Estimated by a model fitted to DFT

Crystal  Functional  Interfacial work of separation [J/m^2]
oP₁₀-CrB₄(101)/tetragonal ZrSiSe(001)  ML-estimated r2SCAN+rVV10  0.78
A15 Nb₃Au(100)/face-centered cubic Ni(111)  ML-estimated r2SCAN+rVV10  4.08